Rough figures, taken from calculations and perturbed at random

approximate HSE predicts that a nearest-neighbor Ti_{Ga}–v_{O} pair in beta-gallium sesquioxide in No. 12 has a transition level above valence band (+1/0) of 3.08 eV. approximate HSE gives a nearest-neighbor C_{O}–Ge_{Al} pair in sapphire (aluminum(III) oxide) (remark: C_O–Ge_Al(-3) has rearranged away from the named sites) a transition level above valence band (-1/-3) of 7.21 eV. approximate r²SCAN predicts that vacancy-mediated gallium diffusion on the indium sublattice in InP (indium monophosphide) (q = -3) has a migration barrier (in all three dimensions) of 2.71 eV. approximate HSE gives a nearest-neighbor N_{O}–Fᵢ pair in baddeleyite-type hafnium(IV) oxide (remark: N_O–F_i(+3) can rearrange into a lower defect; the host may rearrange around N_O–F_i(+3); N_O–F_i can rearrange into a lower defect; F_i can rearrange into a lower defect) a binding energy (positive if they attract) (N_O(+4) + F_i(-1) → N_O–F_i(+3)) of 2.44 eV. approximate HSE gives a nearest-neighbor Ge_{C}–O_{C} pair in C (carbon) in No. 227 a transition level above valence band (0/-1) of 3.61 eV. approximate HSE gives the v_{Ge} defect in zincblende SiGe (compositionally ordered alloy) (remark: v_Ge(0) can rearrange into a lower defect; v_Ge(-1) can rearrange into a lower defect) a transition level above valence band (0/-1) of 0.07 eV. approximate r²SCAN predicts that Cᵢ diffusion in ZnO (zinc monoxide) (q = +4) has a migration barrier (within the (0 0 1) plane) of 1.71 eV. approximate HSE gives a nearest-neighbor In_{Cd}–In_{Cd} pair in CdTe (cadmium(II) telluride) a binding energy (positive if they attract) (In_Cd(+1) + In_Cd(+1) + 2 e⁻ → In_Cd–In_Cd(0)) of -0.27 eV. approximate HSE predicts that a nearest-neighbor P_{C}–Cᵢ pair in 4H-carborundum has a binding energy (positive if they attract) (Fermi level at mid-gap) of 0.54 eV. approximate HSE gives a nearest-neighbor C_{N}–Li_{Ga} pair in GaN (gallium mononitride) (remark: C_N–Li_Ga(+5) can rearrange into a lower defect; C_N–Li_Ga(+5) may not be converged; C_N–Li_Ga can rearrange into a lower defect; the host may rearrange around C_N(+3)) a binding energy (positive if they attract) (C_N(+3) + Li_Ga(+1) + h⁺ → C_N–Li_Ga(+5)) of 6.14 eV. approximate HSE predicts that a nearest-neighbor Ti_{Hf}–Y_{Hf} pair in zircon-type hafnium(IV) silicate has a binding energy (positive if they attract) (Fermi level at the conduction band's bottom) of -0.73 eV. approximate r²SCAN predicts that Ca migration by the interstitial mechanism in BN in P63/mmc (hexagonal, charge +2) has a migration barrier (within the (0 0 1) plane) of 0.02 eV. approximate HSE gives a nearest-neighbor N_{Ge}–Oᵢ pair in Ge (germanium) a binding energy (positive if they attract) (Fermi level at the conduction band's bottom) of 0.63 eV. approximate HSE predicts that a nearest-neighbor Bi_{Si}–Zn_{Si} pair in Si (elemental silicon) has a transition level above valence band (0/-1) of 0.72 eV. approximate HSE gives a nearest-neighbor Hf_{Al}–v_{La} pair in rhombohedral perovskite lanthanum aluminium oxide (remark: the host may rearrange around Hf_Al–v_La(0)) a transition level above valence band (0/-1) of 1.17 eV. approximate HSE gives a nearest-neighbor Sc_{Al}–Zr_{Al} pair in AlN (aluminium nitride) a transition level above valence band (0/-1) of 4.96 eV.